| formula | symmetry | case | method | remark | result |
|---|---|---|---|---|---|
| Cs3MgF5 | P4/mmm | - | ML-DFT (r2SCAN) | - | rigidity modulus 14.8 GPa |
| As2Te2S | P21/c | - | ML-r2SCAN+rVV10 | - | estimated energy gap 1.02 eV |
| amorphous Si80Ca20 oxynitride with 35% N | - | - | ML-r2SCAN+rVV10 | a learned potential made the glass | density 2.72 g cm⁻³ |
| LiAlTeSe | C2221 | - | ML-r2SCAN and r2SCAN+rVV10 | - | static dielectric constant ε0 7.4 |
| Bi4Se3Te3 | Pmc21 | Bi vacancy, in the growth that favours it most | ML-r2SCAN+rVV10 with HSE06 band edges | further charges may be stable | defect formation energy at mid-gap 0.98 eV |
| Zn0.875Mg0.125S0.4375Se0.3125Te0.25/In0.6875Al0.25Ga0.0625As heterojunction on GaAs(001) | - | - | ML-HSE06 with spin–orbit coupling | this method failed a lab check | CBO (In0.6875Al0.25Ga0.0625As − Zn0.875Mg0.125S0.4375Se0.3125Te0.25) -0.47 eV |
| magnesium oxide (100) (Fm-3m) with a Cu3Al(001) (Pmmn) overlayer | - | - | ML-r2SCAN+rVV10 with HSE06 band edges | this method failed a lab check | Schottky barrier Φn 3.35 eV |
| YCuSn | I4/mmm | Cu and Sn on each other's sites, charge: 0 | ML-DFT (r2SCAN) | - | formation energy of a pair of neighbouring anti-site defects 1.85 eV |